Estimated by a model fitted to DFT

We ran ML-estimated HSE06 on the first-neighbour pair formed by the K-on-Al substitution and K substituting for Al in w-AlN and found that its association energy for K_Al(-1) + K_Al(0) → K_Al–K_Al(-1) is 1.33 eV.

We ran estimated HSE06 on interstitial F next to interstitial Li in alpha-Al2O3 and found that its complex binding energy with E_F at mid-gap is 0.88 eV.

When B on Hf's site next to C on O's site in monoclinic HfO2 is calculated with estimated HSE06, the Fermi-level-dependent binding energy at mid-gap is 4.13 eV.

When the nearest-neighbour configuration of Bi occupying one C site and the F_C substitutional defect in 4H-SiC (P63mc) is calculated with surrogate HSE06 (remark: shallow levels aren't counted), the position of the +2/0 level above the VBM is 2.18 eV.

We ran ML-estimated HSE06 on a complex of an arsenic atom occupying an oxygen site and a Sc_Mg substitution in rock-salt MgO (remark: shallow levels aren't counted) and found that its thermodynamic charge transition level (+5/+4) from the valence band is 0.1 eV.